Calculated results with some random noise added

[approximate HSE06] rhombohedral LaAlO3 (space group R-3c), Al vacancy (remark: the host may rearrange around v_Al(+1)): donor level (+/0) above Ev = 1.06 eV
[approximate HSE06] 4H-SiC (space group P63mc, no. 186), V(Si)-F(C) associate (remark: v_Si can rearrange into a lower defect): Eb (energy cost of separating the pair) for EF = Ev + Eg/2 = 3.82 eV
[approximate HSE06] theta-Al2O3 (space group C2/m, no. 12), H(i)-V(O) associate (remark: the atom fills the vacancy): Eb (energy cost of separating the pair) for (V(O)-H(i))^{•} from V(O)^{×} + H(i)^{•} = 1.88 eV
[approximate r2SCAN] wurtzite GaN (space group P63mc, no. 186), interstitial beryllium diffusion, charge state +2: migration energy barrier Em parallel to the (0 0 1) plane = 0.59 eV
[approximate r2SCAN] ordered zinc-blende InGaAs2 (space group P-4m2, no. 115), arsenic-vacancy-assisted migration of arsenic-site antimony, charge state +1: migration energy (Em) for three-dimensional transport = 2.37 eV
[approximate HSE06] B1 MgO, H(i)-B(Mg) associate: Eb (energy cost of separating the pair) for neutral pair from neutral constituents = 5.66 eV
[approximate HSE06] diamond cubic Si, O(i)-As(Si) associate: Eb (energy cost of separating the pair) for n-type limit, EF = Ec = 0.6 eV
[approximate HSE06] bixbyite In2O3, Hf(In)-Ge(In) associate: Eb (energy cost of separating the pair) for EF = Ev + Eg/2 = -0.12 eV
[approximate HSE06] wurtzite AlN (space group P63mc, no. 186), Y(Al)-Hf(Al) associate: Eb (energy cost of separating the pair) for (Hf(Al)-Y(Al))^{•} from Hf(Al)^{•} + Y(Al)^{×} = 0.18 eV
[approximate HSE06] h-BN (space group P63/mmc), C on B's site next to Si on B's site: Eb (energy cost of separating the pair) for neutral pair from neutral constituents = 0.92 eV
[approximate HSE06] zinc-blende ZnTe, V(Zn)-N(Te) associate (remark: N_Te–v_Zn(+2) can rearrange into a lower defect; the host may rearrange around N_Te–v_Zn(+2); N_Te–v_Zn can rearrange into a lower defect): Eb (energy cost of separating the pair) for p-type limit, EF = Ev = 0.97 eV
[approximate HSE06] InGaZnO4 (space group P2/m, no. 10), N(O)-Al(Zn) associate, ordered arrangement of the alloy atoms: Eb (energy cost of separating the pair) for neutral pair from neutral constituents = 1.78 eV